* YAu on Ga2AsSb(110): ML-r2SCAN with HSE06 band edges (remark: this method failed a lab check) electron barrier 0.00 eV